Surrogate-model predictions

## 3C-SiC in F-43m, K on Si's site next to S on C's site
estimated HSE06 results
remark: shallow levels aren't counted
(0/-1) defect level above the top of the valence band: 1.22 eV